Learned estimates of DFT results for known or invented materials (not simulated directly).

compound & functional & remark & electron injection barrier [eV] \\
\hline
In2Si2O7(010) [C2/m] with a CuAl2(101) [I4/mcm] overlayer & ML-r2SCAN+rVV10 with HSE06 band edges & this method failed a lab check & 0.6 \\
PrOCl(001) [P4/nmm] with a Pt(111) [Fm-3m] overlayer & ML-r2SCAN+rVV10 with HSE06 band edges & this method failed a lab check; 4f levels left out & 3.0 \\
InVO4(001) [Cmcm] with a Nb(110) [Im-3m] overlayer & ML-r2SCAN+rVV10 with HSE06 band edges & this method failed a lab check & 0.7 \\
LaYO3(100) [Pnma] with a Pd2Si(10-10) [P-62m] overlayer & ML-r2SCAN+rVV10 with HSE06 band edges & this method failed a lab check & 2.9 \\
CaNb2O6(100) [Pbcn] with a SrMg(110) [Pm-3m] overlayer & ML-r2SCAN+rVV10 with HSE06 band edges & this method failed a lab check & 0.6 \\
Ca3PN(110) [Pm-3m] with a MoC(10-10) [P-6m2] overlayer & ML-r2SCAN+rVV10 with HSE06 band edges & this method failed a lab check & 1.6 \\
ZrOS(110) [P213] with a WSi2(101) [I4/mmm] overlayer & ML-r2SCAN+rVV10 with HSE06 band edges & this method failed a lab check & 0.8 \\
NaMgAs(101) [P4/nmm] with a Ni(100) [Fm-3m] overlayer & ML-r2SCAN+rVV10 with HSE06 band edges & this method failed a lab check & 0.3 \\
MgTe(10-10) [P63mc] with a TiSi2(010) [Fddd] overlayer & ML-r2SCAN+rVV10 with HSE06 band edges & this method failed a lab check & 1.5 \\
P63/mmc Ti(10-10) on F-43m BP(110) & ML-r2SCAN+rVV10 with HSE06 band edges & this method failed a lab check & 1.0 \\
P63/mmc TaS2(0001) on Pbcn MgSe2O5(110) & ML-r2SCAN+rVV10 with HSE06 band edges & this method failed a lab check & 3.3 \\
P4/mbm Hf3Si2(110) on P63/mmc BN(0001) & ML-r2SCAN+rVV10 with HSE06 band edges & this method failed a lab check & 2.0 \\
Pm-3m MgAg(111) on F-43m BN(100), fit 2 & ML-r2SCAN+rVV10 with HSE06 band edges & this method failed a lab check & 2.8 \\
Y3Al5O12(110) [Ia-3d] with a PtAl(111) [P213] overlayer & ML-r2SCAN+rVV10 with HSE06 band edges & this method failed a lab check & 2.2 \\
ThOSe(001) [P4/nmm] with a NbN(100) [Fm-3m] overlayer & ML-r2SCAN+rVV10 with HSE06 band edges & this method failed a lab check & -0.4 \\
InSe(0001) [P-6m2] with an AuSn(0001) [P63/mmc] overlayer & ML-r2SCAN+rVV10 with HSE06 band edges & this method failed a lab check & -0.2 \\